Machine-learning estimates for known or invented materials (not calculations):

| Formula | Space group | Case | Theory | Remark | Result |
|---|---|---|---|---|---|
| Hf3O3N2 | Cm | Mn on Hf's site | ML-r2SCAN with HSE06 band edges | further charges may be stable | transition level above valence band (+1/0) 0.63 eV |
| scandium molybdate (Sc2Mo3O12) | C2/c | - | ML-r2SCAN and HSE06 | - | electronic permittivity 3.95 |
| Hf | P63/mmc | dilute Ni solute | ML-DFT (r2SCAN) | - | heat of solution from its element 0.69 eV |
| K6MnTe4 | P63mc | - | ML-hybrid DFT (HSE06) | - | electronic permittivity 3.81 |
| LaCa3N3 | P63/mmc | - | ML-hybrid DFT (HSE06) | - | formation energy -0.87 eV per atom |
| SrLa2Cu2ThO8(1 1 2) | P4/nbm | - | ML-DFT (r2SCAN) | - | surface energy 1.07 J/m² |
| LiScSnO4 | Pmc21 | - | ML-DFT (r2SCAN) | - | bulk modulus 124 GPa |
| Ba2Sm2BiFe2ScO11 | P21 | - | ML-DFT (r2SCAN) | - | shear modulus 63 GPa |
| YAgNiF6 | P42nm | - | ML-DFT (r2SCAN) | - | static dielectric constant 6.8 |
| CsInNiF6 | Imma | - | ML-hybrid DFT (HSE06) | - | estimated band gap 4.79 eV |
| cesium silver bismuth chloride (Cs2AgBiCl6) | Fm-3m | neutral missing Cl atom, Cl-rich | ML-r2SCAN+rVV10 | - | formation energy 3.03 eV |
| film of Mo(110) on IrSi(011) (MnP structure) | - | - | ML-r2SCAN+rVV10 | this method failed a lab check | work of separation 4.36 J/m² |